Values estimated by a neural network for real and hypothetical materials (not first-principles results).

Formula	Symmetry	Functional	Lowest plasmon [eV]
AlGeNi₆Y₂	C2/m	ML-r²SCAN	14.4
IrNiSi	Pnma	ML-r²SCAN	23.0
CaGa₂MgTi₂	P3	ML-r²SCAN	13.8
BiHf₂Zn	P4/mmm	ML-r²SCAN	15.8